Crystal  Space group  Functional  Universal anisotropy index
orthorhombic Tb7Co2Te2 (terbium cobalt telluride)  Imm2, orthorhombic  ML-r2SCAN  0.25
orthorhombic Hf-Zn-Fe-Ru compound Hf9Zn6FeRu2  Pmmm, orthorhombic  ML-r2SCAN  0.6
rhombohedral Sr3InCoO6 (strontium indium cobalt oxide)  R-3c, rhombohedral  ML-r2SCAN  0.22
Ba3Sr3CuSb2  P-62m  ML-r2SCAN  0.18
LaScGeIrPd7  C2/m  ML-r2SCAN  0.8
BaAgScS3  P21/m  ML-r2SCAN+rVV10  0.8
monoclinic YZn16Hf7O32 (yttrium zinc hafnium oxide)  C2/m, monoclinic  ML-r2SCAN  0.6
cubic BaGeN2  F-43m, cubic  ML-r2SCAN  2.4
tetragonal Fe3Ni6Pt4RhSi3  I-4m2, tetragonal  ML-r2SCAN  1.0
Sb2LaInSe4  P2/m  ML-r2SCAN+rVV10  2.7
SrMg5Ag3  P63/mcm  ML-r2SCAN  0.6
orthorhombic KPb2Br5 (potassium lead bromide)  Ibam, orthorhombic  ML-r2SCAN+rVV10  0.8
tetragonal Ca5Si4 (calcium silicide)  P4_12_12, tetragonal  ML-r2SCAN  0.16
orthorhombic Hf-Zn-Ga compound Hf3ZnGa2  Cmmm, orthorhombic  ML-r2SCAN  2.0
hexagonal As3Co3S2Te  P6_3mc, hexagonal  ML-r2SCAN  0.11
tetragonal Hf-Pd-Ga-Bi compound Hf2Pd2GaBi  I-42d, tetragonal  ML-r2SCAN  0.19
monoclinic O9Se2V2  P2_1/c, monoclinic  ML-r2SCAN  2.0
monoclinic AsGeNZn  Cc, monoclinic  ML-r2SCAN+rVV10  0.5
monoclinic BaGd3Fe4O12 (barium gadolinium iron oxide)  Pm, monoclinic  ML-r2SCAN+U  0.17
trigonal Co-Ru-Pd compound Co3RuPd2  P-3m1, trigonal  ML-r2SCAN  0.9
Ge6ZnSn  Cm  ML-r2SCAN  0.4
tetragonal AsTeTh  P4/nmm, tetragonal  ML-r2SCAN  0.28
monoclinic CrTi23O48 (chromium titanium oxide)  Cm, monoclinic  ML-r2SCAN  0.8
AgBaScF6  P-31c  ML-r2SCAN  2.1
orthorhombic Y7Ni2S2 (yttrium nickel sulfide)  Imm2, orthorhombic  ML-r2SCAN  0.21
HfTiMn2Ir2Si2  P-1  ML-r2SCAN  0.06
orthorhombic NaCaMnO4 (sodium calcium manganese oxide)  I222, orthorhombic  ML-r2SCAN+U+rVV10  0.8
hexagonal Ce-Sc-Ga compound CeScGa4  P6/mmm, hexagonal  ML-r2SCAN  0.5
orthorhombic Ti-Ni-Sn compound Ti2NiSn6  Cmmm, orthorhombic  ML-r2SCAN  0.19
TbNiAs2  Cmcm  ML-r2SCAN  0.3
monoclinic SrSe3 (strontium selenide)  Pc, monoclinic  ML-r2SCAN+rVV10  1.5
orthorhombic Ca-Pd-Al compound Ca6PdAl5  Immm, orthorhombic  ML-r2SCAN  3